However they are worded, all statements below give machine-learned estimates of the named method's results, not calculations or measurements. Some random noise has been added.

The table lists the ML-predicted HSE06 neutral binding energy (referenced to the two isolated neutral defects, positive if pairing is favoured) for the La_Mo substitutional defect and a single Ag interstitial in adjacent positions in the bulk 2H-MoS2 lattice as 1.45 eV.
In ML-predicted HSE06, the binding energy (neutral pair relative to its separate neutral parts, positive if bound) associated with the Re-on-Be substitution directly beside an extra Sc atom between lattice sites in wurtzite BeO is 0.2 eV.
With the ML-predicted HSE06 functional, the pair binding energy (neutral charge states, negative if unbound) for ZnS containing a single Y atom replacing Zn and one Re atom in place of a host Zn atom as nearest neighbours works out to 0.80 eV.
If ML-predicted HSE06 is used for a pair of adjacent defects in Al2O3 (C2/m) comprising Cu at an interstitial site and the Ba-on-Al substitution, the resulting pair binding strength (energy by which the neutral pair lies below its separate neutral constituents) is 5.6 eV.
For Sb on the Sr sublattice immediately neighbouring one S atom in place of a host O atom in SrTiO3 (I4/mcm), the ML-predicted HSE06 association energy (energy released on pairing, with all species neutral) is 0.2 eV.
ML-predicted HSE06 binding energy (drop in energy from two distant neutral defects to one neutral pair) for a pair of adjacent defects in monolayer MoSe2 comprising Ca on the Mo sublattice and the F adatom: 1.7 eV.
The ML-predicted HSE06 result for the pair binding energy (neutral charge states, negative if unbound) of the Ge_W substitutional defect directly beside Ca on the W sublattice in bulk 2H-WSe2 is about 0.55 eV.
The ML-predicted HSE06 functional places the binding energy for a single O vacancy in rutile GeO2 after capturing Cl at an interstitial site (remark: all defects neutral) at about 7.69 eV.
The ML-predicted HSE06 functional places the neutral binding energy (referenced to the two isolated neutral defects, positive if pairing is favoured) for a single F atom replacing O and Se on the O sublattice side by side in bixbyite Y2O3 at 0.2 eV.
The ML-predicted HSE06 number for the binding energy of the first-neighbour pair formed by Ru occupying one Ga site and vanadium at an interstitial site in InGaAs2 (remark: all defects neutral) is 1.71 eV.
Density functional theory with ML-predicted HSE06 puts the pair binding energy (energy of the isolated neutral defects minus that of the neutral pair) for the Na_i defect paired with an extra Mn atom between lattice sites at nearest-neighbour distance in GaSb at 0.9 eV.
The ML-predicted HSE06 pair binding energy (neutral charge states, negative if unbound) for Te occupying one O site next to Mn on the Sc sublattice in bixbyite Sc2O3 is 1.4 eV.
Our ML-predicted HSE06 estimate of the binding energy (cost of moving the two defects far apart, all species neutral) for O at a site normally held by As with the Co-on-Al substitution as its nearest neighbour in zinc-blende AlAs is 0.5 eV.
The defect binding energy (pair and separate parts all uncharged, positive means bound) obtained with ML-predicted HSE06 for the O vacancy and the P-on-Ga substitution on neighbouring sites in Ga2O3 is 0.0 eV.
If you need the pairing energy (isolated neutral defects minus neutral pair, positive if bound) for C at a site normally held by O and Bi on the O sublattice side by side in SnO2 (P42/mnm), ML-predicted HSE06 gives 2.08 eV.
Note that the ML-predicted HSE06 neutral-state binding energy for an added Cu atom on top of the layer immediately neighbouring substitutional As on the Mo site in monolayer MoTe2 is 2.6 eV.
For the Hf interstitial with Bi on the N sublattice as its nearest neighbour in BN (P63/mmc) (remark: all defects neutral), ML-predicted HSE06 gives the defect-pair binding energy as 1.0 eV.
The ML-predicted HSE06 pair binding energy (neutral charge states, negative if unbound) for an adsorbed Ta atom in the first coordination shell of the S-on-Mo substitution in monolayer MoTe2 is about 3.6 eV.
